Surrogate-model predictions

Crystal, Theory, Work of separation [J/m²]
rhombohedral CuAlO2(01-12)/tetragonal TlInTe2(110), surrogate r2SCAN+rVV10, 0.63
tetragonal TiAl(101)/hexagonal Nb3S4(10-10), surrogate r2SCAN+rVV10, 2.14
C11b TaNi2(001)/cubic TiW(100) [bcc (100)], surrogate r2SCAN+rVV10, 5.41